# Values estimated by a neural network for possibly hypothetical materials

We ran ML-r2SCAN on HfTi12Sn3 (Pmmm) and found that its elastic constant (C13) is 74 GPa. We ran ML-r2SCAN on Mg4In2IrPt (P4/mmm) and found that its elastic constant (C13) is 68 GPa. When GaNi2Sc2 (P21) is calculated with ML-r2SCAN, the elastic constant (C13) is 87 GPa. When Nb3IrSe8 (C2/c) is calculated with ML-r2SCAN+rVV10, the elastic constant (C13) is 18 GPa. When HfHo (Cmcm) is calculated with ML-r2SCAN, the elastic constant (C13) is 41 GPa. We ran ML-r2SCAN+U on CrNiSO6 (C2/c) and found that its elastic constant (C13) is 91 GPa. When Mn8Rh (I4/mmm) is calculated with ML-r2SCAN, the elastic constant (C13) is 70 GPa. We ran ML-r2SCAN+U on Mn4Co4CuPt2O16 (P4mm) and found that its elastic constant (C13) is 141 GPa.